{"compound": "orthorhombic cesium lead cadmium iodide (Cs4Pb3CdI12)", "space_group": "#63", "system": "(100)-oriented surface", "method": "ML-r²SCAN+rVV10", "valence band maximum below the vacuum level [eV]": 5.86}